Properties predicted by machine learning for materials that may not exist

- hexagonal Zr(10-11)/cubic MnSe(100) interface: ML-r2SCAN+rVV10 (remark: this method failed a lab check) separation work 2.32 J/m^2